According to ML-RPBE, the (0001) surface of Li5Pd4 in P-3m1 has a DFT (RPBE) adsorption energy for H* of -0.47 eV. According to ML-BEEF-vdW, on RPBE's structures, the (001) surface of Rh6GeAl5 in Immm has a ΔE_ads of H* (DFT, BEEF-vdW) of -0.16 eV. According to an ML model of the study of adsorption in HSE06 (starting from r2SCAN's structures), tetragonal Sc6Te2AsF (2 1 1) in P4/mmm, tetragonal has a ΔE_H* (HSE06) of -1.10 eV. At the ML model of the study of adsorption in HSE06+D4 (starting from r2SCAN's structures) level, tetragonal La2Cu8Mo3P7 (1 1 3) in P4/mmm, tetragonal shows an energy of adsorption of H2O from the D4-corrected HSE06 hybrid functional of -0.95 eV. According to ML-RPBE, tetragonal Ni15SiFe4 (1 1 5) in P4/mmm, tetragonal has a DFT (RPBE) adsorption energy for H* of -0.55 eV. At the ML-RPBE level, tetragonal TaPd6Zn5 (1 1 3) in P4/mmm, tetragonal shows a DFT (RPBE) adsorption energy for H* of -0.40 eV. At the ML model of the study of adsorption in HSE06+D4 (starting from r2SCAN's structures) level, the (111) surface of Y2AlCrO6 in P21/c shows an energy of adsorption of H2O from the D4-corrected HSE06 hybrid functional of -1.40 eV. According to an ML model of the study of adsorption in HSE06+D4 (starting from r2SCAN's structures), the (100) surface of CH3CsN2O in P212121 has an energy of adsorption of CO from the D4-corrected HSE06 hybrid functional of -0.32 eV. According to ML-RPBE, the (114) surface of PrPd2Ga2 in I4/mmm has a DFT (RPBE) adsorption energy for O* of -1.13 eV. According to an ML model of the study of adsorption in HSE06 (starting from r2SCAN's structures), orthorhombic RhPt2 (1 1 0) in Immm, orthorhombic has an E_ads of CO (HSE06) of -1.92 eV. According to ML-RPBE, monoclinic Ca6AuN (0 0 1) in C2/m, monoclinic has a DFT (RPBE) adsorption energy for H* of -0.65 eV. According to an ML model of the study of adsorption in HSE06+D4 (starting from r2SCAN+rVV10's structures), orthorhombic NdHoSiO4Te (1 1 0) in Pbcm, orthorhombic has a H adsorption energy (HSE06+D4) of 0.11 eV.